ML estimates

According to ML-r2SCAN+rVV10 with HSE06 band edges, V_In in lanthanum indium telluride (La3InTe5) (space group Cmcm) (remark: further charges may be stable) has a (0/1-) level relative to the valence band maximum of 0.0 eV.

According to ML-HSE06, N_O in LaSiBO5 stillwellite (space group P31) (remark: further charges may be stable) has a (0/1-) level relative to the valence band maximum of 1.9 eV.

According to ML-r2SCAN with HSE06 band edges, H_i in calcium oxide (CaO2) (space group C2/c) (remark: further charges may be stable) has a (0/1-) level relative to the valence band maximum of 1.5 eV.

According to ML-HSE06, Zn_In in AgInGeTe4 (space group I-4) (remark: further charges may be stable) has a (0/1-) level relative to the valence band maximum of 0.0 eV.

According to ML-HSE06, Ge vacancy in Cd5Ge2Te4Se5 (space group Pm) (remark: further charges may be stable) has a (0/1-) level relative to the valence band maximum of 0.9 eV.

At the ML-HSE06 level, C_Te in kesterite Cu2ZnGeTe4 (remark: further charges may be stable) shows a (0/1-) level relative to the valence band maximum of 0.1 eV.

At the ML-r2SCAN with HSE06 band edges level, F_Se in silver beryllium lead selenide (Ag2BePbSe4) (space group I-4) (remark: further charges may be stable) shows a (0/1-) level relative to the valence band maximum of 0.4 eV.

At the ML-HSE06 level, C_O in copper rhodium oxide (CuRhO2) (space group R-3m) (remark: further charges may be stable) shows a (0/1-) level relative to the valence band maximum of 1.1 eV.

According to ML-r2SCAN with HSE06 band edges, V_Se in thallium platinum selenide (Tl2PtSe2) (space group P42/m) (remark: further charges may be stable) has a (0/1-) level relative to the valence band maximum of 0.5 eV.

According to ML-r2SCAN with HSE06 band edges, Li_O in zinc oxide (ZnO) (space group P63mc) (remark: further charges may be stable) has a (0/1-) level relative to the valence band maximum of 2.7 eV.

According to ML-r2SCAN+rVV10 with HSE06 band edges, N on S's site in AsS2 (space group P21) (remark: further charges may be stable) has a (0/1-) level relative to the valence band maximum of 0.9 eV.

According to ML-r2SCAN+rVV10 with HSE06 band edges, Se on Mo's site in Si2MoSe6 (space group P-6m2) (remark: further charges may be stable) has a (0/1-) level relative to the valence band maximum of 0.9 eV.

At the ML-r2SCAN with HSE06 band edges level, H vacancy in CuHCO2 (space group Pnna) (remark: further charges may be stable) shows a (0/1-) level relative to the valence band maximum of 1.6 eV.

According to ML-r2SCAN with HSE06 band edges, Li on Mg's site in Mg3MoN4 (space group Pmn21) (remark: further charges may be stable) has a (0/1-) level relative to the valence band maximum of 0.7 eV.

At the ML-r2SCAN with HSE06 band edges level, Li on Mg's site in MgHf2O5 (space group Cmcm) (remark: further charges may be stable) shows a (0/1-) level relative to the valence band maximum of 1.4 eV.

At the ML-HSE06 level, N_O in cadmium osmium oxide (Cd2OsO6) (space group P42/mnm) (remark: further charges may be stable) shows a (0/1-) level relative to the valence band maximum of 1.2 eV.

According to ML-r2SCAN with HSE06 band edges, Si_N in ZnGeN2 (space group Pna21) (remark: further charges may be stable) has a (0/1-) level relative to the valence band maximum of 2.2 eV.

At the ML-r2SCAN with HSE06 band edges level, O_F in DyClF2 (space group P21/m) (remark: further charges may be stable; 4f levels left out) shows a (0/1-) level relative to the valence band maximum of 1.7 eV.

At the ML-HSE06 level, Bi_Po in SnPo3O8 (space group Ia-3) (remark: further charges may be stable) shows a (0/1-) level relative to the valence band maximum of 1.1 eV.

At the ML-r2SCAN with HSE06 band edges level, F_O in magnesium oxide (MgO2) (space group I4/mmm) (remark: further charges may be stable) shows a (0/1-) level relative to the valence band maximum of 2.2 eV.

According to ML-r2SCAN with HSE06 band edges, N on S's site in BiIrS (space group P213) (remark: further charges may be stable) has a (0/1-) level relative to the valence band maximum of 0.6 eV.

According to ML-HSE06, H_i in tantalum palladium oxide (Ta2Pd3O8) (space group Pbam) (remark: further charges may be stable) has a (0/1-) level relative to the valence band maximum of 2.2 eV.

At the ML-r2SCAN+rVV10 with HSE06 band edges level, Al_Ga in nickel gallium aluminum sulfide (Ni2GaAlS5) (space group P3m1) (remark: further charges may be stable) shows a (0/1-) level relative to the valence band maximum of 1.8 eV.

According to ML-r2SCAN with HSE06 band edges, Nb_Hf in calcium hafnium oxide (Ca6HfO8) (space group Fm-3m) (remark: further charges may be stable) has a (0/1-) level relative to the valence band maximum of 5.1 eV.

At the ML-HSE06 level, F_O in minrecordite (CaZn(CO3)2) (remark: further charges may be stable) shows a (0/1-) level relative to the valence band maximum of 4.0 eV.

According to ML-HSE06, C on N's site in BN (space group P63/mmc) (remark: further charges may be stable) has a (0/1-) level relative to the valence band maximum of 2.3 eV.

According to ML-r2SCAN with HSE06 band edges, Ge_P in manganese phosphide (MnP4) (space group P-1) (remark: further charges may be stable) has a (0/1-) level relative to the valence band maximum of 0.2 eV.

At the ML-HSE06 level, P_N in B1 AlN (remark: further charges may be stable) shows a (0/1-) level relative to the valence band maximum of 5.7 eV.

At the ML-DD-RSH-CAM level, K on Ba's site in BaNbSbO6 (space group P-31c) (remark: further charges may be stable) shows a (0/1-) level relative to the valence band maximum of 1.9 eV.

According to ML-r2SCAN with HSE06 band edges, Sc_Sr in ordered Ba0.25Sr0.75Te (space group Pm-3m) (remark: further charges may be stable) has a (0/1-) level relative to the valence band maximum of 2.5 eV.

According to ML-r2SCAN+rVV10 with HSE06 band edges, In on Te's site in CdIn7Cu7SiGe7Te31 (space group I-4) (remark: further charges may be stable) has a (0/1-) level relative to the valence band maximum of 0.7 eV.

According to ML-HSE06, N_O in barium zinc oxide (Ba2ZnO3) (space group C2/c) (remark: further charges may be stable) has a (0/1-) level relative to the valence band maximum of 2.0 eV.